Approximate values from a learned model (not first-principles results):

Calculations on interstitial La in Ba4SrLa3Zn3TaO15 [P63mc] with ML-r2SCAN with HSE06 band edges (remark: further charges may be stable) yield an ε(+/0) − Ev of 4.24 eV.
With ML-r2SCAN+rVV10, we obtain for amorphous Sn₀.₄₃Al₀.₃₇In₀.₂O₁.₇₁₅ (remark: a learned potential made the glass) a volumetric mass density of 5.65 g/cm3.
Calculations on amorphous Sb14Ge9In8Se69 with ML-r2SCAN+rVV10 (remark: a learned potential made the glass) yield a ΔEf of -0.21 eV atom⁻¹.
With an ML model of a learned potential, we obtain for amorphous Se31S69 a volumetric mass density of 2.65 g/cm3.
With ML-r2SCAN+rVV10 with HSE06 band edges, we obtain for Ta₄N₅(100) on top of InGaN₂(100) [wurtzite (11-20)] (remark: this method failed a lab check) a ΦBn of -0.22 eV.
With ML-r2SCAN+U, we obtain for EuCrScSnO₆ [F4̄3m, #216] a predicted Eg of 0.15 eV.
With ML-DFT (r2SCAN), we obtain for the (001) face of ordered PtSnSe₀.₅S₀.₅ [P2₁, #4] (from the bulk band edges) an E_vac − E_VBM of 5.39 eV.
Calculations on paired C-on-P and P-on-C antisites in Hf₂CP [P6₃/mmc, #194] (charge: 0) with ML-DFT (r2SCAN) yield a formation energy of a close antisite pair of 2.71 eV.
With ML-DFT (r2SCAN), we obtain for DyTaSi [P4/mbm, #127] an incompressibility of 118 GPa.
With ML-r2SCAN+rVV10 with HSE06 band edges, we obtain for F-43m ZnSe(110) on Pnma SrCdO2(001) a valence-band edge of the film above that of the substrate of 1.31 eV.
With ML-DFT (r2SCAN), we obtain for the (100) face of Rb₃TiSb₈ [C2, #5] a surface formation energy of 0.13 J m-2.
With ML-r2SCAN+rVV10 with HSE06 band edges, we obtain for Fm-3m NaBr(110) on R-3m NaTmS2(10-14) (remark: 4f levels left out) a valence-band edge of the film above that of the substrate of -1.35 eV.
With ML-hybrid DFT (HSE06), we obtain for a nickel-on-germanium substitution in dysprosium digermanate pyrochlore (remark: further charges may be stable; 4f levels left out) an ε(0/-) − Ev of 1.33 eV.
Calculations on NaMn₃V₄O₁₂ [Im3̄, #204] with ML-r2SCAN+U yield a predicted Eg of 0.00 eV.
With ML-DFT (r2SCAN), we obtain for amorphous Co64Au19B17 (remark: a learned potential made the glass) a ΔEf of 0.10 eV atom⁻¹.
Calculations on Li₇SbTe₂ [Imm2, #44] with ML-r2SCAN and r2SCAN+rVV10 yield an εs of 11.0.